Calculated results with some random noise added

Compound; Space group; Case; Method; Migration barrier (within the (0 0 1) plane) [eV]
SiC; P63mc; H_int^+1, 4H; approximate HSE06; 0.81